{"formula": "Fe3CdIr4", "sg": "P4/mmm", "xc": "ML-r²SCAN", "cohesive energy [eV/atom]": 5.53}
{"formula": "SiCoGeS4", "sg": "P4122", "xc": "ML-r2SCAN+rVV10", "cohesive energy [eV/atom]": 4.22}
{"formula": "CuAsSe", "sg": "P-3m1", "xc": "ML-r²SCAN", "cohesive energy [eV/atom]": 3.18}
{"formula": "GaCSbO6", "sg": "P-31c", "xc": "ML-r2SCAN+rVV10", "cohesive energy [eV/atom]": 4.98}
{"formula": "FeIn6Au5", "sg": "Cmmm", "xc": "ML-r²SCAN", "cohesive energy [eV/atom]": 3.13}
{"formula": "Fe3RuGa4", "sg": "Pmmm", "xc": "ML-r²SCAN", "cohesive energy [eV/atom]": 4.09}
{"formula": "Hf2ZrNi3PdP4", "sg": "Pm", "xc": "ML-r²SCAN", "cohesive energy [eV/atom]": 5.59}
{"formula": "ScAs2Zn9", "sg": "I41/amd", "xc": "ML-r²SCAN", "cohesive energy [eV/atom]": 2.14}
{"formula": "TaZn7", "sg": "Fm-3m", "xc": "ML-r²SCAN", "cohesive energy [eV/atom]": 2.19}
{"formula": "SrFeSi2", "sg": "P2_1/m", "xc": "ML-r²SCAN", "cohesive energy [eV/atom]": 4.26}
{"formula": "Ta4NiAs", "sg": "Pmc2_1", "xc": "ML-r²SCAN", "cohesive energy [eV/atom]": 6.96}
{"formula": "Al2CoSi", "sg": "Fm-3m", "xc": "ML-r²SCAN", "cohesive energy [eV/atom]": 4.26}
{"formula": "Ba2LaYNi4", "sg": "P2/c", "xc": "ML-r²SCAN", "cohesive energy [eV/atom]": 3.97}
{"formula": "V4AuSiC2", "sg": "P-6m2", "xc": "ML-r²SCAN", "cohesive energy [eV/atom]": 5.81}
{"formula": "In9Ga2Si", "sg": "P4/mmm", "xc": "ML-r²SCAN", "cohesive energy [eV/atom]": 2.52}
{"formula": "TiSe14Si", "sg": "Amm2", "xc": "ML-r²SCAN", "cohesive energy [eV/atom]": 3.06}